ML estimates for real and hypothetical materials

| Compound | Method | Remark | Result |
|---|---|---|---|
| AlGaN$_{2}$ (010) [wurtzite (10-10)]/cubic CdSe (110) stack | ML-r²SCAN+rVV10 with HSE06 band edges | - | valence band discontinuity ΔE$_{v}$ (positive if higher in AlGaN$_{2}$) -0.85 eV |
| Cu$_{2}$ZnSnSe$_{4}$ (100)/CsF (100) stack | ML-r²SCAN+rVV10 with HSE06 band edges | - | valence band discontinuity ΔE$_{v}$ (positive if higher in Cu$_{2}$ZnSnSe$_{4}$) 1.24 eV |
| Sr$_{2}$B$_{2}$O$_{5}$ (101)/SnO$_{2}$ (110) stack | ML-r²SCAN+rVV10 with HSE06 band edges | - | valence band discontinuity ΔE$_{v}$ (positive if higher in Sr$_{2}$B$_{2}$O$_{5}$) 0.62 eV |
| cubic GaN (100)/SmSF (001) stack | ML-r²SCAN+rVV10 with HSE06 band edges | 4f levels left out | valence band discontinuity ΔE$_{v}$ (positive if higher in GaN) -0.04 eV |